ML-HSE06 with spin–orbit coupling gives In0.1875Ga0.8125As/Hg0.6875Zn0.3125S0.75Se0.25 on InP(001) (remark: this method failed a lab check) a conduction band offset (Hg₀.₆₈₇₅Zn₀.₃₁₂₅S₀.₇₅Se₀.₂₅ relative to In₀.₁₈₇₅Ga₀.₈₁₂₅As) of -0.52 eV.
ML-HSE06 with spin–orbit coupling gives the interface of GaP₀.₁₈₇₅As₀.₈₁₂₅ with Ga₀.₇₅In₀.₂₅P on a (001) GaSb substrate (remark: this method failed a lab check) a conduction band offset (In₀.₂₅Ga₀.₇₅P relative to GaAs₀.₈₁₂₅P₀.₁₈₇₅) of 0.25 eV.
ML-HSE06 with spin–orbit coupling gives the interface of Ga₀.₅₆₂₅In₀.₄₃₇₅P with InAs on a (001) GaAs₀.₈₇₅P₀.₁₂₅ substrate (remark: this method failed a lab check) a conduction band offset (InAs relative to In₀.₄₃₇₅Ga₀.₅₆₂₅P) of -0.81 eV.
ML-HSE06 with spin–orbit coupling gives the interface of Hg₀.₆₈₇₅Zn₀.₁₈₇₅Mg₀.₁₂₅S₀.₀₆₂₅Te₀.₉₃₇₅ with Mg₀.₁₈₇₅Cd₀.₈₁₂₅Te on a (001) CdTe substrate (remark: this method failed a lab check) a conduction band offset (Cd₀.₈₁₂₅Mg₀.₁₈₇₅Te relative to Hg₀.₆₈₇₅Zn₀.₁₈₇₅Mg₀.₁₂₅S₀.₀₆₂₅Te₀.₉₃₇₅) of 0.87 eV.
ML-HSE06 with spin–orbit coupling gives the interface of Al₀.₄₃₇₅In₀.₅₆₂₅P with Zn₀.₅Hg₀.₅Se on a (001) InP substrate (remark: this method failed a lab check) a conduction band offset (Hg₀.₅Zn₀.₅Se relative to In₀.₅₆₂₅Al₀.₄₃₇₅P) of -1.04 eV.
ML-HSE06 with spin–orbit coupling predicts that the interface of Hg₀.₁₂₅Cd₀.₃₁₂₅Mg₀.₅₆₂₅S₀.₇₅Te₀.₂₅ with In₀.₅Al₀.₁₈₇₅Ga₀.₃₁₂₅As on a (001) Zn₀.₂₅Cd₀.₇₅Se substrate (remark: this method failed a lab check) has a conduction band offset (In₀.₅Al₀.₁₈₇₅Ga₀.₃₁₂₅As relative to Hg₀.₁₂₅Cd₀.₃₁₂₅Mg₀.₅₆₂₅S₀.₇₅Te₀.₂₅) of -0.31 eV.
ML-HSE06 with spin–orbit coupling gives the interface of AlAs with Ga₀.₂₅Al₀.₇₅Sb on a (001) GaSb substrate (remark: this method failed a lab check) a conduction band offset (Al₀.₇₅Ga₀.₂₅Sb relative to AlAs) of 0.68 eV.
ML-HSE06 with spin–orbit coupling gives the interface of Ga₀.₈₇₅In₀.₁₂₅Sb with Ga₀.₆₈₇₅In₀.₃₁₂₅Sb on a (001) InP substrate (remark: this method failed a lab check) a conduction band offset (In₀.₃₁₂₅Ga₀.₆₈₇₅Sb relative to In₀.₁₂₅Ga₀.₈₇₅Sb) of -0.10 eV.
ML-HSE06 with spin–orbit coupling predicts that the interface of GaAs with In₀.₄₃₇₅Al₀.₁₈₇₅Ga₀.₃₇₅As on a (001) InP substrate (remark: this method failed a lab check) has a conduction band offset (In₀.₄₃₇₅Al₀.₁₈₇₅Ga₀.₃₇₅As relative to GaAs) of -0.02 eV.
ML-HSE06 with spin–orbit coupling predicts that the interface of Cd₀.₅Zn₀.₅Se with Al₀.₀₆₂₅In₀.₉₃₇₅P on a (001) InP substrate (remark: this method failed a lab check) has a conduction band offset (In₀.₉₃₇₅Al₀.₀₆₂₅P relative to Zn₀.₅Cd₀.₅Se) of 0.12 eV.
ML-HSE06 with spin–orbit coupling predicts that GaAs0.875P0.125/AlP on GaP(001) (remark: this method failed a lab check) has a conduction band offset (AlP relative to GaAs₀.₈₇₅P₀.₁₂₅) of -0.59 eV.
ML-HSE06 with spin–orbit coupling predicts that In0.25Ga0.75As/ZnS0.3125Te0.6875 on GaAs(001) (remark: this method failed a lab check) has a conduction band offset (ZnS₀.₃₁₂₅Te₀.₆₈₇₅ relative to In₀.₂₅Ga₀.₇₅As) of 0.70 eV.
ML-HSE06 with spin–orbit coupling gives the interface of InAs with Ga₀.₆₈₇₅In₀.₃₁₂₅P on a (001) InP substrate (remark: this method failed a lab check) a conduction band offset (In₀.₃₁₂₅Ga₀.₆₈₇₅P relative to InAs) of 0.68 eV.
ML-HSE06 with spin–orbit coupling gives Ge/Si0.28125Ge0.71875 on Si0.5625Ge0.4375(001) (remark: this method failed a lab check) a conduction band offset (Si₀.₂₈₁₂₅Ge₀.₇₁₈₇₅ relative to Ge) of -0.11 eV.
ML-HSE06 with spin–orbit coupling predicts that the interface of In₀.₈₇₅Al₀.₁₂₅As₀.₅P₀.₅ with GaSb₀.₃₇₅As₀.₆₂₅ on a (001) GaAs₀.₀₆₂₅Sb₀.₉₃₇₅ substrate (remark: this method failed a lab check) has a conduction band offset (GaAs₀.₆₂₅Sb₀.₃₇₅ relative to In₀.₈₇₅Al₀.₁₂₅As₀.₅P₀.₅) of -0.03 eV.
ML-HSE06 with spin–orbit coupling predicts that the interface of Ga₀.₇₅Al₀.₂₅N with Zn₀.₇₅Cd₀.₂₅O on a (0001) GaN substrate (remark: this method failed a lab check) has a conduction band offset (Cd₀.₂₅Zn₀.₇₅O relative to Al₀.₂₅Ga₀.₇₅N) of -1.21 eV.
ML-HSE06 with spin–orbit coupling predicts that the interface of Ge₀.₁₈₇₅Si₀.₈₁₂₅ with Ge₀.₀₃₁₂₅Si₀.₉₆₈₇₅ on a (001) Si₀.₀₆₂₅Ge₀.₉₃₇₅ substrate (remark: this method failed a lab check) has a conduction band offset (Si₀.₉₆₈₇₅Ge₀.₀₃₁₂₅ relative to Si₀.₈₁₂₅Ge₀.₁₈₇₅) of -0.12 eV.
ML-HSE06 with spin–orbit coupling gives the interface of Hg₀.₄₃₇₅Zn₀.₂₅Cd₀.₃₁₂₅Te with Cd₀.₇₅Mg₀.₂₅Se₀.₀₆₂₅Te₀.₉₃₇₅ on a (001) Hg₀.₆₈₇₅Zn₀.₃₁₂₅Te substrate (remark: this method failed a lab check) a conduction band offset (Cd₀.₇₅Mg₀.₂₅Se₀.₀₆₂₅Te₀.₉₃₇₅ relative to Hg₀.₄₃₇₅Zn₀.₂₅Cd₀.₃₁₂₅Te) of 0.60 eV.
ML-HSE06 with spin–orbit coupling gives the interface of Zn₀.₃₁₂₅Mg₀.₆₈₇₅S₀.₆₂₅Se₀.₃₇₅ with Ge₀.₂₈₁₂₅Si₀.₇₁₈₇₅ on a (001) Si substrate (remark: this method failed a lab check) a conduction band offset (Si₀.₇₁₈₇₅Ge₀.₂₈₁₂₅ relative to Zn₀.₃₁₂₅Mg₀.₆₈₇₅S₀.₆₂₅Se₀.₃₇₅) of -0.31 eV.
ML-HSE06 with spin–orbit coupling predicts that the interface of In₀.₀₆₂₅Ga₀.₉₃₇₅As₀.₆₈₇₅Sb₀.₃₁₂₅ with InAs on a (001) InP substrate (remark: this method failed a lab check) has a conduction band offset (InAs relative to In₀.₀₆₂₅Ga₀.₉₃₇₅As₀.₆₈₇₅Sb₀.₃₁₂₅) of -0.45 eV.
ML-HSE06 with spin–orbit coupling predicts that GaAs0.3125Sb0.6875/Al0.8125Ga0.1875Sb on Al0.5625Ga0.4375Sb(001) (remark: this method failed a lab check) has a conduction band offset (Al₀.₈₁₂₅Ga₀.₁₈₇₅Sb relative to GaAs₀.₃₁₂₅Sb₀.₆₈₇₅) of 0.85 eV.
ML-HSE06 with spin–orbit coupling predicts that the interface of Zn₀.₀₆₂₅Cd₀.₅₆₂₅Mg₀.₃₇₅Te with MgTe₀.₆₈₇₅Se₀.₃₁₂₅ on a (001) CdTe substrate (remark: this method failed a lab check) has a conduction band offset (MgSe₀.₃₁₂₅Te₀.₆₈₇₅ relative to Zn₀.₀₆₂₅Cd₀.₅₆₂₅Mg₀.₃₇₅Te) of 0.37 eV.
ML-HSE06 with spin–orbit coupling gives the interface of GaP₀.₈₇₅As₀.₁₂₅ with GaP₀.₇₅As₀.₂₅ on a (001) GaAs substrate (remark: this method failed a lab check) a conduction band offset (GaAs₀.₂₅P₀.₇₅ relative to GaAs₀.₁₂₅P₀.₈₇₅) of 0.06 eV.
ML-HSE06 with spin–orbit coupling predicts that Si0.59375Ge0.40625/Si0.6875Ge0.1875Sn0.125 on Si0.5Ge0.5(110) (remark: this method failed a lab check) has a conduction band offset (Si₀.₆₈₇₅Ge₀.₁₈₇₅Sn₀.₁₂₅ relative to Si₀.₅₉₃₇₅Ge₀.₄₀₆₂₅) of -0.17 eV.
ML-HSE06 with spin–orbit coupling predicts that Si0.21875Ge0.78125/Si on Ge(110) (remark: this method failed a lab check) has a conduction band offset (Si relative to Si₀.₂₁₈₇₅Ge₀.₇₈₁₂₅) of -0.44 eV.
ML-HSE06 with spin–orbit coupling predicts that the interface of Sn₀.₀₃₁₂₅Si₀.₉₆₈₇₅ with Ge₀.₇₅Si₀.₂₅ on a (001) Si₀.₂₅Ge₀.₇₅ substrate (remark: this method failed a lab check) has a conduction band offset (Si₀.₂₅Ge₀.₇₅ relative to Si₀.₉₆₈₇₅Sn₀.₀₃₁₂₅) of 0.63 eV.
ML-HSE06 with spin–orbit coupling gives Hg0.125Cd0.3125Mg0.5625S0.75Te0.25/Al0.6875Ga0.3125As0.625Sb0.375 on In0.5Al0.5As(110) (remark: this method failed a lab check) a conduction band offset (Al₀.₆₈₇₅Ga₀.₃₁₂₅As₀.₆₂₅Sb₀.₃₇₅ relative to Hg₀.₁₂₅Cd₀.₃₁₂₅Mg₀.₅₆₂₅S₀.₇₅Te₀.₂₅) of 0.70 eV.
ML-HSE06 with spin–orbit coupling predicts that the interface of Ga₀.₅Al₀.₅P with Ga₀.₉₃₇₅Al₀.₀₆₂₅P on a (001) AlP substrate (remark: this method failed a lab check) has a conduction band offset (Al₀.₀₆₂₅Ga₀.₉₃₇₅P relative to Al₀.₅Ga₀.₅P) of 0.23 eV.
ML-HSE06 with spin–orbit coupling predicts that the interface of Ga₀.₅In₀.₅P with AlP₀.₆₈₇₅As₀.₃₁₂₅ on a (001) GaAs substrate (remark: this method failed a lab check) has a conduction band offset (AlAs₀.₃₁₂₅P₀.₆₈₇₅ relative to In₀.₅Ga₀.₅P) of -0.36 eV.
ML-HSE06 with spin–orbit coupling gives the interface of Zn₀.₈₇₅Cd₀.₁₂₅Se₀.₀₆₂₅Te₀.₉₃₇₅ with Ga₀.₂₅Al₀.₇₅As on a (110) AlAs₀.₅P₀.₅ substrate (remark: this method failed a lab check) a conduction band offset (Al₀.₇₅Ga₀.₂₅As relative to Zn₀.₈₇₅Cd₀.₁₂₅Se₀.₀₆₂₅Te₀.₉₃₇₅) of -0.03 eV.
ML-HSE06 with spin–orbit coupling predicts that Al0.8125Ga0.1875P/In0.3125Al0.6875P on In0.75Al0.25P(110) (remark: this method failed a lab check) has a conduction band offset (In₀.₃₁₂₅Al₀.₆₈₇₅P relative to Al₀.₈₁₂₅Ga₀.₁₈₇₅P) of 0.19 eV.
ML-HSE06 with spin–orbit coupling predicts that the interface of In₀.₅Al₀.₁₂₅Ga₀.₃₇₅As with In₀.₆₈₇₅Al₀.₁₂₅Ga₀.₁₈₇₅As on a (001) InAs₀.₁₈₇₅P₀.₈₁₂₅ substrate (remark: this method failed a lab check) has a conduction band offset (In₀.₆₈₇₅Al₀.₁₂₅Ga₀.₁₈₇₅As relative to In₀.₅Al₀.₁₂₅Ga₀.₃₇₅As) of -0.07 eV.